| crystal | space group | theory | bulk resistivity at room temperature [μΩ-cm] |
|---|---|---|---|
| Y3CS | #12 | ML-DFT (PBEsol) | 54 |
| Ni3Pd4Ru8 | #65 | ML-r2SCAN meta-GGA | 27 |
| Sc3CuO | #221 | ML-r2SCAN meta-GGA | 49 |
| CaNi2Nb3 | P6/mmm | ML-r2SCAN meta-GGA | 47 |
| Ce3GeAs | Cmcm | ML-r2SCAN meta-GGA | 109 |
| Hf4Rh7Sn6 | #229 | ML-r2SCAN meta-GGA | 88 |
| HfPdP | #216 | ML-r2SCAN meta-GGA | 88 |
| Y3PdZn4 | I4/mmm | ML-r2SCAN meta-GGA | 46 |